Surrogate-model predictions

compound  space group  case  functional  remark  result
HfZrO4  Pc, no. 7  (Al_Zr–B_Hf) defect complex, ordered alloy phase  ML-estimated hybrid DFT (HSE06)  shallow levels aren't counted  (0/-2) CTL below the CBM 4.08 eV
α-quartz SiO2  -  (Ca_Si–F_i) defect complex  ML-estimated hybrid DFT (HSE06)  shallow levels aren't counted  (+2/+1) CTL below the CBM 7.51 eV
diamond (C)  -  (Ga_C–Cl_i) defect complex  ML-hybrid DFT (HSE06)  shallow levels aren't counted  (0/-1) CTL below the CBM 1.15 eV
GaAs  -  (Re_Ga–Cu_i) defect complex  ML-estimated hybrid DFT (HSE06)  shallow levels aren't counted  (+1/0) CTL below the CBM 0.42 eV
GaP  -  (In_Ga–O_P) defect complex  surrogate hybrid DFT (HSE06)  shallow levels aren't counted  (+1/-1) CTL below the CBM 0.94 eV
cubic In2O3  -  (Ca_In–S_O) defect complex  ML-hybrid DFT (HSE06)  shallow levels aren't counted  (+1/-1) CTL below the CBM 0.5 eV
2H-WSe2  P63/mmc  interstitial Fe next to interstitial N  ML-predicted hybrid DFT (HSE06)  shallow levels aren't counted  (+1/0) CTL below the CBM 0.39 eV
monoclinic Ga2O3  -  (In_Ga–Mo_Ga) defect complex  ML-hybrid DFT (HSE06)  shallow levels aren't counted  (+3/+2) CTL below the CBM 2.87 eV
ZnO  -  native O interstitial adjacent to a vanadium interstitial  estimated hybrid DFT (HSE06)  shallow levels aren't counted  (+3/+2) CTL below the CBM 1.29 eV
anatase TiO2  -  (S_O–Sc_Ti) defect complex  estimated hybrid DFT (HSE06)  shallow levels aren't counted  (+7/+5) CTL below the CBM 2.36 eV
4H-SiC  -  (As_C–Ti_Si) defect complex  surrogate hybrid DFT (HSE06)  shallow levels aren't counted  (+1/0) CTL below the CBM 0.8 eV
baddeleyite (ZrO2)  -  (Mo_Zr–Na_i) defect complex  estimated hybrid DFT (HSE06)  shallow levels aren't counted  (+2/+1) CTL below the CBM 2.17 eV
rutile SnO2  P42/mnm  S on O's site next to Y on Sn's site  estimated hybrid DFT (HSE06)  shallow levels aren't counted  (+3/+1) CTL below the CBM 1.5 eV
InGaZnO4  P2/m, no. 10  (Ba_In–W_Zn) defect complex, ordered alloy phase  ML-hybrid DFT (HSE06)  shallow levels aren't counted  (+1/0) CTL below the CBM 0.01 eV
HfO2  Pca21  Ag on Hf's site next to Br on O's site  ML-estimated hybrid DFT (HSE06)  shallow levels aren't counted  (+1/0) CTL below the CBM 5.1 eV
cubic Sc2O3  Ia-3, no. 206  (Fe_Sc–Ga_Sc) defect complex  ML-hybrid DFT (HSE06)  shallow levels aren't counted  (+3/+2) CTL below the CBM 5.67 eV
2H-MoS2  -  Na interstitial adjacent to a vanadium interstitial  ML-estimated hybrid DFT (HSE06)  shallow levels aren't counted  (+2/+1) CTL below the CBM 0.58 eV
AlN  -  (Mn_Al–Se_N) defect complex  ML-predicted hybrid DFT (HSE06)  shallow levels aren't counted  (+2/+1) CTL below the CBM 4.78 eV
Si2N2O  Cmc21  Hf on Si's site next to a vacancy of Si  surrogate hybrid DFT (HSE06)  shallow levels aren't counted  (+1/0) CTL below the CBM 5.42 eV
ZrSiO4  I41/amd  interstitial H next to interstitial Na  surrogate hybrid DFT (HSE06)  shallow levels aren't counted  (0/-2) CTL below the CBM 0.15 eV
cubic Y2O3  Ia-3, no. 206  (H_i–Ni_i) defect complex  ML-estimated hybrid DFT (HSE06)  shallow levels aren't counted  (+3/+2) CTL below the CBM 4.06 eV
CaF2  Fm-3m  As on F's site next to Ga on Ca's site  ML-hybrid DFT (HSE06)  shallow levels aren't counted  (+3/+2) CTL below the CBM 6.57 eV
hexagonal La2O3  P-3m1  C on La's site next to Si on La's site  surrogate hybrid DFT (HSE06)  shallow levels aren't counted  (0/-2) CTL below the CBM 1.32 eV
ZnSe  -  (C_Zn–Li_Zn) defect complex  ML-estimated hybrid DFT (HSE06)  shallow levels aren't counted  (+1/-1) CTL below the CBM 0.76 eV
antiferrodistortive SrTiO3  -  (Al_Ti–Cl_i) defect complex  surrogate hybrid DFT (HSE06)  shallow levels aren't counted  (-1/-2) CTL below the CBM 0.66 eV
diamond cubic Si  Fd-3m  Ag on Si's site next to interstitial Cu  estimated hybrid DFT (HSE06)  shallow levels aren't counted  (0/-1) CTL below the CBM 0.39 eV
zinc-blende AlAs  F-43m  Br on As's site next to C on As's site  ML-estimated hybrid DFT (HSE06)  shallow levels aren't counted  (0/-1) CTL below the CBM 0.35 eV
cubic BAs  F-43m, no. 216  (Be_B–Re_B) defect complex  surrogate hybrid DFT (HSE06)  shallow levels aren't counted  (0/-1) CTL below the CBM 0.27 eV
2H-WS2  -  (Al_W–Te_S) defect complex  estimated hybrid DFT (HSE06)  shallow levels aren't counted  (-2/-3) CTL below the CBM 0.49 eV
zinc-blende SiGe  -  (Sb_Si–F_i) defect complex, ordered alloy phase  ML-hybrid DFT (HSE06)  shallow levels aren't counted  (+2/0) CTL below the CBM 1.09 eV